Estimates for ideal, clean interfaces

Crystal  Theory  Work of interfacial separation [J/m²]
film of SrSn(111) [Cmcm] on InTe(110) [Fm-3m]  estimated r2SCAN+rVV10  1